# Approximate values from a learned model for real and hypothetical materials

We ran ML-HSE06 on a (100)-oriented C$_{12}$H$_{19}$BO$_{3}$ surface [P-1] (from the bulk band edges) and found that its ionization energy is 5.7 eV.
When a (10-1)-oriented surface of potassium heptafluoroniobate(V) (K$_{2}$NbF$_{7}$) [C2/c] (from the bulk band edges) is calculated with ML-HSE06, the ionization energy is 9.8 eV.